Estimated by a model fitted to DFT

Within ML-predicted HSE06, a Ru_C substitution beside Mg replacing a C atom in 3C-SiC is found to have a stabilization energy of the pair in Mg_C(0) + Ru_C(+2) → Mg_C–Ru_C(+2) of 2.47 eV.

Within ML-estimated HSE06, the F_O-Cu_i complex in alpha-Al2O3 (R-3c) is found to have a complex binding energy for total charge +3 of -0.74 eV.

Within surrogate HSE06, the O vacancy immediately neighbouring interstitial Cu in baddeleyite-type HfO2 is found to have a reaction energy gain for v_O(+2) + Cu_i(+2) → v_O–Cu_i(+4) of -0.62 eV.

Within surrogate r2SCAN, Mg hopping via vacancies in ZrO2 (P42/nmc) (tetragonal, on Zr's site, paired with a vacancy of Zr, charge -6) is found to have a migration enthalpy of 2.63 eV.